Estimated by a model fitted to DFT

Crystal  Functional  W_sep [J m-2]
CdTe(110)/TiS3(10-1) junction  estimated r2SCAN+rVV10  0.32
Pnnm Zr2Se(100) on P-3m1 Ni2In3(0001)  estimated r2SCAN+rVV10  1.38